Estimates, from a fitted model

# ML-estimated polycrystalline bulk modulus [GPa]; ML-estimated rigidity modulus [gigapascals]; ML-estimated elastic modulus [GPa]; ML-estimated Debye temperature Θ_D [kelvins]; ML-estimated formation energy [eV per atom]
SiC₁.₀₁₇B₀.₀₁₁₂Ga₀.₀₀₃₇, 210 182 421 1084 -0.33
W2N, 380 152 385 405 -0.18
Li₃GaH₆, 24 21.3 51 515 -0.22
Ho₅.₅₂Er₀.₄₈WO₁₂, 160 73 191 398 -3.60
SrReH₉, 26 17.9 44.5 317 -0.22
Ba3Nb0.95Sb0.05MoO8.5, 68 38.4 101 324 -2.94
FeP₂S₄, 30 19.0 48.9 279 -0.36
CoB₂O₄, 200 103 261 813 -2.35